Estimates, from a fitted model

# ML-estimated band gap [electronvolts]; ML-estimated zero-frequency dielectric constant
KAg3S2 is 1.29 12.7
EuH2NO5 is 3.43 8.4
Yb0.75Ho0.25FeO3 is 2.06 28.4
Na2Se5Sn2 is 1.99 12.6
PbTe0.45Se0.35C0.14B0.06 is 0.74 51
MgSiSb2 is 1.36 12.4
LaSbSe1.5S0.5O is 0.96 55
LiDySe2 is 2.68 16.5
CsLa0.1Y0.9ZnSe3 is 2.49 11.4
Sr1.91Ca0.09NiWO6 is 3.16 17.0
Ca2Fe4Ga2S8Te3 is 0.99 16.2
La1.7Nd0.3CO2N2 is 4.13 16.1
Cs2Eu3Se4 is 2.15 9.5
Be0.49Zn0.51Cl2 is 6.63 4.74
InCuS1.7Te0.3 is 1.30 11.9
GaNaSe2 is 2.93 11.9